Rough figures, taken from calculations and perturbed at random

- θ-Al2O3 (space group C2/m), Hf-N pair (Hf_Al–N_O): approximate hybrid DFT (HSE06) binding energy for neutral defects (> 0 is attractive) 4.58 eV
- SiO2 (space group P3221), N_i diffusion, α-quartz, q=-3: approximate DFT (r2SCAN) (remark: r2SCAN's barrier changed by +0.39 eV from the smaller supercell to the larger, so it may not be converged in the cell's size; In r2SCAN another form that isn't compact lies up to 0.2 eV below the one that the barrier counts from; The lowest form's or the saddle's largest moves, in the smaller cell and then in HSE06, add up to over 0.8 Å, so HSE06's value is less sure) 3D migration barrier 1.97 eV
- c-Si, B-Na pair (B_Si–Na_i): approximate hybrid DFT (HSE06) binding energy for neutral defects (> 0 is attractive) 1.78 eV
- Ge (space group Fd-3m), Cr_i diffusion, diamond-cubic, q=+1, unpaired electrons: 5: approximate hybrid DFT (HSE06) 3D migration barrier 0.52 eV
- m-HfO2, Sc-Sn pair (Sc_Hf–Sn_Hf): approximate hybrid DFT (HSE06) (+2/0) level relative to the valence band maximum 0.39 eV
- ZnGaInO4 (space group P2/m), N-H pair (N_O–H_i), chemically ordered alloy: approximate hybrid DFT (HSE06) (remark: N_O–H_i(+5) may not be converged; N_O(+4) may not be converged) binding energy for N_O^+4 + H_i^+1 → (N_O–H_i)^+5 (> 0 is attractive) -1.72 eV
- wurtzite GaN (space group P63mc), C-Cd pair (C_Ga–Cd_Ga): approximate hybrid DFT (HSE06) donor ionization energy (+1/0) 2.15 eV
- hafnon (HfSiO4), Al-B pair (Al_Si–B_Si): approximate hybrid DFT (HSE06) (remark: Al_Si–B_Si can rearrange into a lower defect) binding energy for Al_Si^-1 + B_Si^+1 → (Al_Si–B_Si)^0 (> 0 is attractive) 0.64 eV